Learned estimates of DFT results for known or invented materials (not simulated directly)

We ran ML-DFT (r2SCAN) on the La impurity in W at T = 450 K and found that its grain-boundary segregation free energy ΔG_seg is -2.67 eV.
We ran ML-DFT (r2SCAN) on K in Ru at 550 K and found that its grain-boundary segregation free energy ΔG_seg is -1.74 eV.
We ran ML-DFT (r2SCAN) on Au in Cu at 650 K and found that its grain-boundary segregation free energy ΔG_seg is -0.33 eV.
We ran ML-DFT (r2SCAN) on S in Cu at 750 K and found that its grain-boundary segregation free energy ΔG_seg is -0.95 eV.
When the Be impurity in Rh at T = 750 K is calculated with ML-DFT (r2SCAN), the grain-boundary segregation free energy ΔG_seg is -0.59 eV.
We ran ML-DFT (r2SCAN) on the N impurity in Pt at T = 600 K and found that its grain-boundary segregation free energy ΔG_seg is -0.37 eV.
We ran ML-DFT (r2SCAN) on Sc in an hcp Co matrix (T = 550 K) and found that its grain-boundary segregation free energy ΔG_seg is -0.72 eV.
We ran ML-DFT (r2SCAN) on the O impurity in Ni at T = 750 K and found that its grain-boundary segregation free energy ΔG_seg is -1.29 eV.